Machine-learning estimates for materials that may not exist (not calculations):

ML-r²SCAN+rVV10 run on amorphous Ge0.59Te0.41 (remark: a learned potential made the glass) finished: mass density ρm = 5.47 g/cm3